Estimated by a model fitted to DFT

| compound | method | ideal work of separation (W_sep) [J m⁻²] |
|---|---|---|
| F-43m ZnSe(110)/P21/c Pb2O3(100) | estimated r²SCAN+rVV10 | 0.8 |